## Ga (010)/HfSi (210)
ML-r²SCAN+rVV10 results
remark: this method failed a lab check
wetting angle: 50 deg

## Pt3Sn (111)/TiN (001)
ML-r²SCAN+rVV10 results
remark: this method failed a lab check
wetting angle: 76 deg

## Ag(001) on MoC(10−11) (tungsten carbide structure)
ML-r²SCAN+rVV10 results
remark: this method failed a lab check
wetting angle: 37 deg

## Al3Sc (111)/LaPO4 (010)
ML-r²SCAN+rVV10 results
remark: this method failed a lab check
wetting angle: 126 deg

## Cu(111) on MoSi2(001) (molybdenum disilicide structure)
ML-r²SCAN+rVV10 results
remark: this method failed a lab check
wetting angle: 39 deg

## Ag(111) on YAlO3(010) (orthorhombic perovskite structure)
ML-r²SCAN+rVV10 results
remark: this method failed a lab check
wetting angle: 82 deg

## Fe (110)/YAlO3 (100)
ML-r²SCAN+rVV10 results
remark: this method failed a lab check
wetting angle: 113 deg

## Sn (100)/NbSi2 (11−21)
ML-r²SCAN+rVV10 results
remark: this method failed a lab check
wetting angle: 0 deg